Crystal	Method	Unrelaxed work of separation [J/m²]
monolayer germanium monosulfide in contact with titanium(10-10)	ML-r2SCAN+rVV10	5.53
monolayer gallium telluride in contact with tin(100)	ML-r2SCAN+rVV10	0.32
monolayer α-In2Se3 (tetrahedral In down) on Ni(111)	ML-r2SCAN+rVV10	1.28
monolayer palladium disulfide in contact with thallium(0001)	ML-r2SCAN+rVV10	0.52